# Approximate values from a learned model for materials that may not exist

We ran ML-DFT (r2SCAN) on Ru4Rh5 (I4/mmm, #139) and found that its modulus of elasticity is 481 GPa.
We ran ML-r²SCAN+U+rVV10 shifted to the HSE06 gap on AlOBr2 (Pm, #6) and found that its α_direct at λ = 589 nm is 0 per μm.
We ran ML-DFT (r2SCAN) on RhPd2O4 (C2/m, #12) and found that its intensity reflection coefficient at 633 nm is 38 %.
We ran ML-DFT (r2SCAN) on BeCu3Eu2F14 (C2/c, #15) and found that its transverse elastic wave velocity v_t is 2.4 km s⁻¹.
We ran ML-r²SCAN+rVV10 on Bi (0001)/C-terminated tungsten carbide-type MoC (0001) (remark: this method failed a lab check) and found that its interfacial work of adhesion (bounded above by 2γ of the metal) is 0.6 J/m².
We ran ML-r²SCAN+U shifted to the HSE06 gap on NiAuF6 (R-3) and found that its n_o(589 nm) is 2.3.
We ran ML-DFT (r2SCAN) on Pt2MnLi (P4/mmm, #123) and found that its elastic tensor component C12 is 106 GPa.
We ran ML-DFT (r2SCAN) on Al3Pd6Sr2 (R-3c, #167) and found that its intensity reflection coefficient at 633 nm is 57 %.